Estimates, from a fitted model

For each compound: ML-estimated bulk modulus [GPa]; ML-estimated volume per atom V₀ [Å³/atom]
Mg$_{0.26}$Fe$_{0.74}$O is 150, 9.99
DyMn$_2$I$_{10}$ is 13, 40.0
TiGeO4 is 220, 10.06
Cr2ZnTe4 is 57, 25.9
V$_2$Ga$_3$H$_3$O$_{11}$ is 80, 10.69
SiNi$_2$MoO$_7$ is 120, 11.19
Zn$_{0.96}$Cu$_{0.0297}$Mg$_{0.0003}$Pb$_{0.01}$CO$_3$ is 130, 9.52
Nb$_5$S$_8$ is 100, 17.81
GdO (gadolinium monoxide) is 150, 14.79
TmO$_2$ is 180, 12.07
Zn$_9$P$_{10}$Ge$_3$ is 76, 18.98
GdB0.44Pd2.4O0.6 is 150, 15.08
CeCoSb3 (Pbcm) is 90, 23.6
InRhSi is 140, 16.74
CeHf2Fe2Si4 is 140, 16.32
KFe$_3$F$_{10}$ is 43, 13.70
ZrP1.94V0.06O7 is 80, 14.70
MnCl$_2$O$_6$ is 15, 15.40
Ba0.84Lu0.16FeO2.833 is 130, 13.03
EuSr$_2$NbO$_6$ is 130, 14.32
GeBi$_2$Cl$_2$O$_4$ is 46, 17.79
Ni$_2$C is 220, 9.23
Mn$_5$Ni$_{0.7}$Ti$_{0.3}$C$_6$ is 190, 9.21
Pt$_2$Pd$_3$S$_8$ is 55, 18.28
GaAgSi2S6 is 36, 21.4
Pb$_2$TlCuS$_5$ is 37, 23.9
CoErSi0.9Ge0.1 is 120, 16.54
Ta2SeO6 is 100, 13.72
B$_{0.67}$C$_{0.45}$N$_{0.55}$ is 310, 6.54
ISb$_3$Te is 30, 34.3
Sr$_3$MgSb$_2$O$_9$ (Pm$\bar{3}$m, #221) is 140, 12.76
Nb$_2$Cr$_2$SnSe$_9$ is 50, 21.9